Estimated by a model fitted to DFT

Calculations on the Ba_Hf-Sc_Hf pair in Hf0.5Zr0.5O2 in hafnia's polar orthorhombic form, with Hf and Zr in alternate (001) planes with ML-estimated HSE06 yield a binding energy in the neutral charge state of 0.79 eV.
Calculations on Y on Zr's site next to interstitial Li in monoclinic ZrO2 with ML-predicted HSE06 yield a binding energy of the +1 complex of 0.16 eV.
With estimated HSE06, we obtain for substitutional calcium on the gallium sublattice next to tellurium replacing an oxygen atom in beta-Ga2O3 (C2/m) a binding energy in the neutral charge state of 1.4 eV.
With ML-HSE06, we obtain for the first-neighbour pair formed by Al on the Y sublattice and substitutional Na on the Y site in cubic Y2O3 (Ia-3) a complex binding energy, Al_Y(0) + Na_Y(-2) → Al_Y–Na_Y(-2) of 0.26 eV.